Estimated by a model fitted to DFT

c-boron nitride, nearest-neighbor Mn_B–W_B pair | estimated HSE06 hybrid DFT (remark: shallow levels aren't counted) | trap level Et − Ev (-/0) 4.63 eV